## AuMg2O6Re in No. 164
ML-r2SCAN results
elastic modulus (E): 98 GPa

## As9Cu12Ga5La6Rh6 in No. 166
ML-r2SCAN results
L*: 74.6

## rhombohedral NaInSe2 (10-14)/tetragonal SnO2 (100) stack, lattice match 2
ML-r2SCAN+rVV10 results
interface dipole (ID): -1.25 eV

## Ga2IrRu in No. 225
ML-r2SCAN results
vibrational free energy at 1000 K: -379 meV atom⁻¹